Machine-learning estimates, not calculations

formula  space group  system  theory  remark  (6+/5+) level relative to the valence band maximum [eV]
monoclinic HfO2  P21/c  N on O's site next to interstitial Na  surrogate HSE06  shallow levels aren't counted  0.5